Machine-learning estimates, not calculations

compound & space group & case & theory & remark & result \\
\hline
zinc-blende InP & - & Be_In-F_P pair & ML-predicted HSE06 & - & binding energy associated with Be_In(-1) + F_P(0) → Be_In–F_P(-1) 0.59 eV \\
monoclinic ZrO2 & P21/c & Mg_Zr-W_Zr pair & estimated HSE06 & shallow levels aren't counted & transition level above valence band (-1/-2) 3.98 eV \\
HfZrO4 & Pc & complex of barium replacing a zirconium atom and tantalum at a hafnium site, an ordered alloy & ML-estimated HSE06 & - & energy lowering upon pairing, Ba_Zr(-2) + Ta_Hf(+1) → Ba_Zr–Ta_Hf(-1) 0.55 eV \\
TiSi2 & - & P_Ti-V_Ti pair, C54 & ML-estimated r2SCAN & - & migration energy 3.72 eV \\
β-Ga2O3 & - & P_O + V_O complex [-1] & ML-predicted r2SCAN & - & migration enthalpy 3.77 eV \\
zinc-blende CdTe & F-43m & one Ag atom in place of a host Cd atom and one N atom in place of a host Te atom on neighbouring sites & surrogate HSE06 & shallow levels aren't counted & energy of the -1/-2 transition below the conduction band bottom 1 eV \\
bixbyite In2O3 & - & first-neighbour pair formed by Mg on the In sublattice and a single Na interstitial & ML-HSE06 & - & fixed-charge binding energy for Mg_In(-1) + Na_i(+1) → Mg_In–Na_i(0) 0.65 eV \\
wurtzite GaN & - & extra, interstitial O atom beside an extra, interstitial C atom & estimated HSE06 & - & neutral binding energy 1.92 eV \\